# Machine-learning estimates for known or invented materials

We ran ML-r2SCAN shifted to the HSE06 gap on CaRh2TiO6 (R3) and found that its birefringence in the long-wavelength limit is 0.07.

When Ni3SiO5 (Pnma, #62) is calculated with ML-r2SCAN+U shifted to the HSE06 gap, the birefringence in the long-wavelength limit is 0.022.